Machine-learning estimates for known or invented materials (not calculations).

* CrNi6RuPtRh3 (P4/mmm): ML-r²SCAN elastic constant (C66) 128.6 GPa
* PdSiS3 (C2/m): ML-r2SCAN+rVV10 elastic constant (C66) 12.1 GPa